Estimated by a model fitted to DFT

Task: estimate the ML-predicted HSE06 result for Mo on Hf's site next to Si on O's site in o-HfO2 (space group Pca21).
Answer: binding energy (positive if they attract) (Mo_Hf(-2) + Si_O(-2) → Mo_Hf–Si_O(-4)) 0.71 eV